ML estimates (not first-principles results).

Q: What does ML-r²SCAN with HSE06 band edges give for an Ir-site vacancy in Ti$_2$Ir$_2$BiSb (#6) (remark: further charges may be stable)?
A: The E$_{CBM}$ - E(0/+) is 0.35 eV.

Task: estimate the ML-r²SCAN+rVV10 with HSE06 band edges result for Pr on Sr's site in SrLaAsTe (R3m) (remark: further charges may be stable; 4f levels left out).
Answer: E$_{CBM}$ - E(0/+) 0.01 eV

Task: estimate the ML-r²SCAN+rVV10 with HSE06 band edges result for Ge substituting for In in BiInSe$_3$ (#160) (remark: further charges may be stable).
Answer: E$_{CBM}$ - E(0/+) 0.50 eV

Task: estimate the ML-hybrid DFT (HSE06) result for In on Sc's site in Cs3Sc2Br9 (P-3m1) (remark: further charges may be stable).
Answer: E$_{CBM}$ - E(0/+) 3.77 eV

Task: estimate the ML-r²SCAN with HSE06 band edges result for F on O's site in Ga3O3(PO4) (R3m) (remark: further charges may be stable).
Answer: E$_{CBM}$ - E(0/+) 0.28 eV

Q: What does ML-DD-RSH-CAM give for a F-site vacancy in CaCF (#12) (remark: further charges may be stable)?
A: The E$_{CBM}$ - E(0/+) is 1.30 eV.

Q: What does ML-hybrid DFT (HSE06) give for Mg substituting for S in NdPS (#62) (remark: further charges may be stable; 4f levels left out)?
A: The E$_{CBM}$ - E(0/+) is 0.07 eV.

Task: estimate the ML-r²SCAN with HSE06 band edges result for a H interstitial defect in zirconium nickel tin (ZrNiSn) (#216) (remark: further charges may be stable).
Answer: E$_{CBM}$ - E(0/+) 0.00 eV